Calculated results with some random noise added

monoclinic HfO₂ [P2₁/c], Sn on the Hf site adjacent to Sc on the Hf site | approximate hybrid DFT (HSE06) | association energy for (Sc(Hf)-Sn(Hf))[3-] formed from Sc(Hf)[-] + Sn(Hf)[2-] (> 0 is attractive) -0.32 eV
monoclinic ZrO₂ [P2₁/c], Ta on the Zr site adjacent to Sc on the Zr site | approximate hybrid DFT (HSE06) | association energy for neutral defects (> 0 is attractive) 3.93 eV
θ-Al₂O₃, Hf on the Al site adjacent to Hf on the Al site | approximate hybrid DFT (HSE06) (remark: the host may rearrange around Hf_Al–Hf_Al(-1)) | association energy for (Hf(Al)-Hf(Al))[-] formed from Hf(Al)[-] + Hf(Al)[0] (> 0 is attractive) 0.55 eV
wurtzite GaN [P63mc], O on N's site next to interstitial N | approximate hybrid DFT (HSE06) (remark: the host may rearrange around O_N–N_i(+1)) | association energy for (O(N)-Nᵢ)[+] formed from O(N)[+] + Nᵢ[0] (> 0 is attractive) 0.28 eV